Q: What does ML-r²SCAN give for BaPd2Rh8 (C2/m)?
A: The volume is 16 Å³/atom.

Task: estimate the ML-r²SCAN+U shifted to the HSE06 gap result for pyrochlore Tm2Sn2O7.
Answer: direct-transition absorption onset at α = 1 × 10⁴ cm⁻¹ 5.1 eV

Q: What does ML-r²SCAN+rVV10 give for Ba2ScBr7 (P21/c)?
A: The electron DOS effective mass is 11 mₑ.

Task: estimate the ML-r²SCAN result for BaCa2La2MgCo2 (Pmmm).
Answer: lowest Drude plasma frequency 1.4 eV

Q: What does ML-r²SCAN give for Ac3Mg3GaGe5 (Pm)?
A: The imaginary part of the dielectric function at 633 nm is 19.

Task: estimate the ML-r²SCAN result for As4Cu3 (I-43m).
Answer: interband ε2 averaged over 800–2500 nm 31

Q: What does ML-r²SCAN give for YRuGa4 (Pmma)?
A: The interband imaginary permittivity ε″ at 3 eV is 18.

Task: estimate the ML-r²SCAN+rVV10 with HSE06 band edges result for F on Se's site in RbAgSe4 (P212121) (remark: further charges may be stable).
Answer: E_CBM - E(0/+) 1.4 eV